Surrogate-model predictions

When Ru2Si(010) (Pnma) on RbSmO2(10-14) (R-3m) is calculated with ML-estimated r²SCAN+rVV10 (remark: this method failed a lab check: work of separation), the separation work is 1.1 J m-2. We ran ML-estimated r²SCAN+rVV10 on CaZn2P2(0001) (P-3m1) on CsPbF3(100) (Pm-3m) and found that its separation work is 0.5 J m-2. We ran ML-estimated r²SCAN+rVV10 on La(0001) (P63/mmc) on Mo3Ge(100) (Pm-3n) and found that its separation work is 3.2 J m-2. When Ti2N(111) (P42/mnm) on Y3Ge5(011) (Fdd2) is calculated with ML-estimated r²SCAN+rVV10, the separation work is 3 J m-2.